Surrogate-model predictions

- NdOCl (001) (P4/nmm)/SrHfO3 (001) (Pnma) interface: ML-estimated r2SCAN+rVV10 work of separation per unit area 0.82 J/m²